orthorhombic CaMg5Pt2 (105) (space group Immm, #71) was studied in ML-RPBE, where its DFT (RPBE) adsorption energy for Cl* equals -2.09 eV.
Within ML-r²SCAN+rVV10, a Na2S5(110) [Pnma]/InGaAs2(100) [P-4m2] [zincblende (110)] junction (remark: this method failed a lab check) is found to have a work of separation (WoS) of 0.41 J/m^2.
Li2ZrF6(10-11) [P-31m] with a CaO(100) [Fm-3m] overlayer was studied in ML-r²SCAN+rVV10 with HSE06 band edges, where its band offset VBM(CaO) − VBM(Li2ZrF6) equals 5.28 eV.
Within ML-r2SCAN meta-GGA, MoPb on amorphous SiO2 (remark: a learned potential made the glass; this method failed a lab check) is found to have a WF_eff of 4.01 eV.
tetragonal Nb5GaP2 (211) (space group I4/mcm, #140) was studied in ML-r²SCAN+rVV10, where its work function φ equals 4.09 eV.
Within ML-r2SCAN meta-GGA, amorphous Al57Y29Cu14 oxynitride with 50% N (remark: a learned potential made the glass) is found to have a dielectric constant κ (static) of 13.9.
Co in dilute solid solution in platinum was studied in ML-r2SCAN meta-GGA, where its ΔH_sol (elemental solute reference) equals -0.65 eV.
Within ML-r2SCAN meta-GGA, Y3Sc3RhSi2 (space group Amm2) is found to have an unscreened plasma frequency of 1.84 eV.
Within ML-r²SCAN+rVV10, monoclinic KTlIn2OS3 (space group C2, #5) (temperature: 300) is found to have a r2SCAN-BTE orientationally averaged lattice thermal conductivity at 300 K in the isotopically pure limit of 0.75 W/m-K.
orthorhombic Rb2AgH3 (space group Cmce, #64) was studied in ML-r2SCAN meta-GGA, where its electron effective mass m* equals 0.65 m₀.
Within ML-r²SCAN+rVV10, glassy Sb48Se21Si31 (remark: a learned potential made the glass) is found to have a per-atom formation energy of 0.04 eV/atom.
Fd-3m YRh2(111) on P63/mmc Ca(0001) was studied in ML-r²SCAN+rVV10 (remark: this method failed a lab check), where its work of separation (WoS) equals 2.34 J/m^2.
Within ML-HSE06 hybrid DFT, tetragonal RbKZnF4 (space group I4mm, #107) is found to have a predicted band-gap energy of 6.72 eV.
Within ML-r2SCAN meta-GGA, the (210) surface of CaAl2O2 (space group Pnnm) is found to have a surface energy of 0.80 J/m^2.
Within ML-r2SCAN meta-GGA, a-(PbO)0.614(B2O3)0.205(BaO)0.145(TiO2)0.036 (remark: a learned potential made the glass) is found to have a dielectric constant κ (static) of 15.4.
trigonal Sr3LaAl8 (space group P3m1, #156) was studied in ML-r2SCAN meta-GGA, where its predicted band-gap energy equals 0.00 eV.